Estimates, from a fitted model

# ML-estimated thermal conductivity κ [W/(m K)]; ML-estimated indentation hardness [HV]; ML-estimated volume per atom [Å³]; ML-estimated linear thermal expansivity [ppm/°C]
Eu2Cr3S12 | 2.05 325 20.3 12.9
La4Mo2B5 | 6.0 864 17.53 6.9
dolomite-type SrMg(CO3)2 | 3.32 385 11.32 15.2
La0.12Ga1.88O3 (#12) | 6.1 1233 10.68 7.0
Li2.6As0.3Se0.4 (Fm-3m) | 7.2 206 15.96 30.2
Tl3AgS2 | 0.455 38.7 25.8 21.0
Gd2.86Pb0.14Fe5O12 | 3.98 1058 12.13 8.1
Sr4Zr0.6Ti0.4N4 | 1.72 539 18.94 12.2
GeO | 6.4 359 15.04 15.5
Ba4PbAu3S6F9 | 0.72 161 20.9 19.9
Zr0.87Ti0.25Ir0.98Sb0.9 | 6.3 811 20.1 7.2
K6HgTe4 | 0.70 67 38.9 28.0
Tl2Hg2.6Zn0.4Se4 | 0.280 70 27.4 20.4
Cs3Sb2I6Cl3 | 0.276 55 41.7 35.3
Cd0.9Ni0.1F2 | 2.46 194 12.88 18.7
ZnPtSe2S | 3.02 229 20.3 10.6